Note: every value here is a machine-learned estimate of the named method's result; none was calculated or measured. Some random noise has been added.

Density functional theory with ML-predicted HSE06 puts the trapping energy (energy released when the neutral cluster binds one more neutral interstitial) for Ge containing the Au interstitial attached to the vacancy-centred Mg2V cluster at 3.3 eV.
Modelling Pt at an interstitial site attached to a complex of one vacancy and one Te on adjoining lattice sites in germanium with ML-predicted HSE06, one finds that the interstitial binding energy (relative to the existing neutral cluster and a distant neutral interstitial, positive if bound) is 2.92 eV.
Modelling a single Pd atom replacing Ge next to W at a site normally held by Ge in SiGe with ML-predicted HSE06, one finds that the complex binding energy (sum of the two neutral formation energies minus that of the neutral pair) is 0.43 eV.
Turning to the In_Ge substitutional defect and a single As atom replacing Ge side by side in germanium (remark: all defects neutral), the ML-predicted HSE06 pair binding energy amounts to 1.4 eV.
As for the vacancy-centred AsBi3V cluster in germanium, the total binding energy (fully separated minus clustered, neutral charge states throughout) with ML-predicted HSE06 comes out at 6.2 eV.
For a pair of adjacent defects in SiGe (F-43m) comprising a single Se atom replacing Si and an interstitial vanadium atom, the ML-predicted HSE06 binding energy (energy released when two neutral defects form a neutral pair) is 0.7 eV.
Next is the La_Ge substitutional defect and one N atom in an interstitial position in adjacent positions in the SiGe, ordered as zinc blende (the real alloy is random) lattice, where ML-predicted HSE06 puts the binding energy (drop in energy from two distant neutral defects to one neutral pair) at 2.2 eV.
For the neutral-interstitial binding energy for Ge (Fd-3m) containing one Nb atom in an interstitial position attached to the SnV complex, the ML-predicted HSE06 value is 2.8 eV.
The ML-predicted HSE06 functional places the attachment energy (one extra neutral interstitial joining a neutral cluster, positive if bound) for the N_i defect trapped by a single Te2V defect in Si (Fd-3m) at 2.99 eV.
For the binding energy (drop in energy from two distant neutral defects to one neutral pair) for H substituting for Ge as a nearest neighbour of the Mg_Si substitutional defect in SiGe, ordered as zinc blende (the real alloy is random), the ML-predicted HSE06 value is 2.31 eV.
Method: ML-predicted HSE06; property: pair stabilization energy (energy saved by combining two neutral defects into a neutral complex); structure: Zn occupying one Si site and the Sc_Si substitutional defect on neighbouring sites in SiGe; value: 0.6 eV.
Entry for a defect pair in SiGe, ordered as zinc blende (the real alloy is random) with Re occupying one Ge site next to substitutional Hf on the Si site: ML-predicted HSE06 neutral-pair binding energy (positive when the pair is more stable than its separate neutral parts) = about 1.44 eV.
Modelling a pair of adjacent defects in SiGe comprising Mn at a site normally held by Ge and a single vanadium atom replacing Ge (remark: all defects neutral) with ML-predicted HSE06, one finds that the defect-defect binding energy is 1.1 eV.
If you need the neutral binding energy (referenced to the two isolated neutral defects, positive if pairing is favoured) for a single O interstitial as a nearest neighbour of substitutional Cr in silicon, ML-predicted HSE06 gives 1.0 eV.
With the ML-predicted HSE06 functional, the interstitial trapping energy (energy before capture minus energy after, neutral charge states throughout) for the defect in Ge (Fd-3m) made by adding one Pd atom in an interstitial position to a complex of one vacancy and three In on adjoining lattice sites works out to 1.73 eV.
